README: all listed values are machine-learned estimates of what the stated method would give and should not be cited as calculations or measurements. Some random noise has been added.

As for an interstitial vanadium atom located at the Si(111)/Cd (hcp) boundary (remark: an idealized interface), the energy of segregation (dopant at the optimal interface site minus dopant in the semiconductor) with estimated r²SCAN comes out at -0.83 eV.
Note that the estimated HSE Eb (isolated defects minus complex) for neutral pair from neutral constituents for P at the O position adjacent to a Cr interstitial in alpha-quartz silica is 4.90 eV.
For a system consisting of the Ni(001)/O-terminated PtCoO$_2$(0001) (delafossite type) boundary decorated with a sheet density of 4.2e14 N atoms per cm² (remark: not checked against measurements), the estimated r²SCAN relaxed separation work (lower of the values for leaving the impurity on the film or on the substrate) is 1.93 J/m².
Within the estimated r²SCAN approximation, the segregation energy for an extra Al atom between lattice sites sitting between the ErSb (rock salt) film and the SiGe(110) surface (remark: an idealized interface) takes the value -3.7 eV.
In the estimated HSE description of the Ni_i–Au_i pair in anatase TiO2, the association energy (energy released on pairing) for neutral defects is about 1.5 eV.
Estimated r2SCAN+rVV10 | a film of Ir(111) on ZrO$_2$(001) (baddeleyite structure) with 9.9e14 Cl atoms per square centimetre at the interface (remark: this method failed a lab check: a work of adhesion's change between two substrates) | work of separation | about 0.3 J/m²
The estimated r²SCAN segregation energy for Nb at an interstitial site at the interface of Y$_3$Ge$_5$ (AlB2 type with ordered vacancies) on Si(111) (remark: an idealized interface) is about -0.4 eV.
As for a Nb atom occupying a Mg lattice site next to a S atom occupying an O lattice site (NbMg–SO) in B1 magnesium monoxide, the binding energy (positive if they attract) (between neutral defects) with estimated HSE comes out at 0.64 eV.
For Ru on Si's site next to interstitial Au in diamond cubic Si (Fd-3m), we find the estimated HSE binding energy E_b (neutral pair from neutral constituents, isolated defects minus complex) to be about 1.9 eV.
The estimated r2SCAN+rVV10 interfacial work of separation (both surfaces relaxed, impurity retained by the one that binds it more strongly) for Au(001) in contact with MoB$_2$(10$\bar{1}$4) (rhombohedral MoB$_2$ type) across an interface containing 8.6e14 N atoms per square centimetre (remark: this method has passed no lab check, and failed one on pairs that react) is 1.14 J/m².
In this work, the binding energy of the complex (> 0 is attractive) for neutral pair from neutral constituents for a boron substitutional on lanthanum paired with a vanadium substitutional on aluminum in rhombohedral lanthanum aluminium oxide at the estimated HSE level is 0.6 eV.
For the binding energy (positive if they attract) (between neutral defects) of interstitial Cl next to interstitial Mn in CaF2 (Fm-3m), estimated HSE yields about 7.1 eV.
In estimated HSE, the E_bind for neutral defects (positive means attraction) associated with a Cuᵢ-Te_Ge pair in diamond-cubic Ge (No. 227) is 0.4 eV.
Applied to one Pt atom in an interstitial position in the interfacial region of Sn/Si(110) (remark: an idealized interface), estimated r²SCAN gives the segregation energy (negative when the best interface site is more stable than a site inside the semiconductor) as -2.1 eV.
The predicted association energy (positive means attraction) for neutral pair from neutral constituents for W on Si's site next to interstitial Zr in diamond cubic Si (Fd-3m), using estimated HSE, is 2.07 eV.
The estimated HSE number for the E_bind (energy released on pairing) for neutral pair from neutral constituents of a sulfur substitutional on oxygen neighboring chlorine in an interstitial position in anatase (titania) is 1.4 eV.
When a H interstitial defect adjacent to an Au interstitial defect (H$_\text{i}$–Au$_\text{i}$) in zinc-blende SiGe (an ordered alloy) is treated with estimated HSE, the binding energy (positive if they attract) (between neutral defects) is 1.72 eV.
